At the ML-r2SCAN+rVV10 with HSE06 band edges level, the Pb (111)–spinel-structured ZnGa2O4 (001) interface shows an electron barrier height of 0.7 eV. At the ML-r2SCAN+rVV10 with HSE06 band edges level, the Pb (111)–matlockite-structured BiOCl (001) interface shows an electron barrier height of -0.1 eV. According to ML-r2SCAN+rVV10 with HSE06 band edges, the Ga (010)–scheelite-structured PbWO4 (101) interface has an electron barrier height of 1.8 eV. At the ML-r2SCAN+rVV10 with HSE06 band edges level, Sb(0001) on Ca-ended CaSnO3(010) (orthorhombic perovskite structure) shows an electron barrier height of 1.6 eV.